{"formula": "Ag2MgSiTeSe3", "sg": "Cm", "case": "Se vacancy, in the growth that favours it most", "xc": "ML-r²SCAN with HSE06 band edges", "remark": "further charges may be stable", "formation energy with Fermi level in mid gap [eV]": 1.65}
{"formula": "amorphous Si0.89Sr0.07Al0.04O1.91", "xc": "ML-r²SCAN with HSE06's shift", "remark": "a learned potential made the glass; this method failed a lab check", "estimated Tauc gap [eV]": 7.16}
{"formula": "amorphous Si0.65P0.35O2.175", "xc": "ML-r²SCAN+rVV10", "remark": "a learned potential made the glass", "density [g/cm³]": 2.34}
{"formula": "TlLaS2", "sg": "I4/mcm, no. 140", "xc": "ML-r²SCAN+rVV10", "remark": "without LO-TO splitting", "highest zone-center phonon frequency [cm-1]": 268}
{"formula": "P6/mmm NbAu2(10-10) on Ia-3 Y2O3(110)", "xc": "ML-r²SCAN+rVV10", "remark": "this method failed a lab check", "work of separation [J/m²]": 2.22}
{"formula": "Na3Al(PO4)2", "sg": "C2/m", "xc": "ML-hybrid DFT (HSE06)", "estimated band gap [eV]": 6.84}
{"formula": "amorphous Fe0.45B0.2P0.35", "xc": "ML-DFT (r2SCAN)", "remark": "a learned potential made the glass; the modulus is about 15% above a fully relaxed glass's", "Young's modulus [GPa]": 161}
{"formula": "amorphous Zn53Sn27Ga20 oxide", "xc": "ML-r²SCAN+rVV10", "remark": "a learned potential made the glass", "Young's modulus [GPa]": 110}
{"formula": "Au3TaTe4", "sg": "P-43m, no. 215", "case": "neutral Ta monovacancy, tantalum-rich environment", "xc": "ML-r²SCAN+rVV10", "formation energy [eV]": 3.29}
{"formula": "RuGa2", "sg": "I4/mcm", "case": "(101) surface", "xc": "ML-DFT (r2SCAN)", "work function [eV]": 4.64}
{"formula": "SmRh4B4", "sg": "P4_2/nmc, no. 137", "case": "(110)-oriented surface", "xc": "ML-DFT (r2SCAN)", "work function [eV]": 3.49}
{"formula": "MnPS4 in bilayer form", "xc": "ML-r²SCAN+rVV10", "remark": "this method failed a lab check", "work of separation [J/m²]": 0.256}
{"formula": "NaInTe2", "sg": "I-42d, no. 122", "xc": "ML-r²SCAN and r²SCAN+rVV10", "static dielectric constant": 8.5}
{"formula": "amorphous HfSiO4/crystalline Ag3Cu interface", "xc": "ML-DFT (r2SCAN)", "remark": "a learned potential made the glass", "unrelaxed work of separation [J/m²]": 0.32}
{"formula": "amorphous Hf0.34Pb0.27Ge0.27Zr0.12O1.73", "xc": "ML-r²SCAN with HSE06's shift", "remark": "a learned potential made the glass; this method failed a lab check", "estimated Tauc gap [eV]": 4.05}
{"formula": "TaGa3", "sg": "Pnma, no. 62", "case": "(110)-oriented surface", "xc": "ML-RPBE", "adsorption energy of H by RPBE [eV]": -0.30}
{"formula": "Zn2MnO4", "sg": "Pbam, no. 55", "case": "(111)-oriented surface", "xc": "ML-r²SCAN+U", "ionization energy [eV]": 6.16}
{"formula": "BaY2F8", "sg": "C2/m, no. 12", "xc": "ML-DFT (r2SCAN)", "remark": "without LO-TO splitting", "highest zone-center phonon frequency [cm-1]": 454}
{"formula": "RbNbTe2", "sg": "P-6m2, no. 187", "xc": "ML-hybrid DFT (HSE06)", "estimated band gap [eV]": 0.96}
{"formula": "Pmc2_1 InGaN2(100) [wurtzite (11-20)] with a F-43m SiGe(110) overlayer", "xc": "ML-r²SCAN+rVV10", "remark": "this method failed a lab check", "work of separation [J/m²]": 2.18}
{"formula": "SrCaLaRuO6", "sg": "Pc, no. 7", "xc": "ML-DFT (r2SCAN)", "hole mass [m_e]": 9.3}
{"formula": "Ti2(CN2)F6", "sg": "P4/mbm", "xc": "ML-DFT (r2SCAN)", "static dielectric constant": 12.0}
{"formula": "P6_3mc GaN(11-20) with an Immm CsO(011) overlayer", "xc": "ML-r²SCAN+rVV10", "remark": "this method failed a lab check", "work of separation [J/m²]": 0.35}
{"formula": "C12H10N2S2", "sg": "P2_1, no. 4", "case": "(201)-oriented surface", "xc": "ML-r²SCAN+rVV10", "ionization energy [eV]": 5.31}
{"formula": "LaLuO3/Sr0.5Pb0.5ZrO3, strained to Sr0.5Pb0.5ZrO3 (001)", "xc": "an ML model of a dielectric-dependent hybrid+SOC", "remark": "this method failed a lab check", "hole barrier from the first layer into the second [eV]": -0.40}
{"formula": "SrMg3Co3C4N3", "sg": "P-3m1, no. 164", "case": "(01-12)-oriented surface", "xc": "ML-DFT (r2SCAN)", "work function [eV]": 3.02}
{"formula": "MgIr2 on CdTe(001)", "xc": "ML-DFT (r2SCAN)", "interface energy [J/m²]": 0.68}
{"formula": "amorphous Ge0.4As0.2Te0.33Se0.07", "xc": "ML-r²SCAN+D3", "remark": "a learned potential made the glass", "estimated gap without tail states [eV]": 1.05}
{"formula": "W2GeSi3", "sg": "P4mm, no. 99", "case": "(102)-oriented surface", "xc": "ML-DFT (r2SCAN)", "surface energy [J/m2]": 2.29}
{"formula": "PbSbO2I", "sg": "Cmcm, no. 63", "xc": "ML-hybrid DFT (HSE06)", "estimated band gap [eV]": 2.60}
{"formula": "Ba3W2O9", "sg": "R-3c, no. 167", "case": "Nd at the Ba position, at the defect's most favorable μ limit", "xc": "ML-r²SCAN with HSE06 band edges", "remark": "further charges may be stable", "formation energy with Fermi level in mid gap [eV]": 0.09}
{"formula": "Si3Al on amorphous SiO2", "xc": "ML-DFT (r2SCAN)", "remark": "a learned potential made the glass; this method failed a lab check", "effective work function [eV]": 3.96}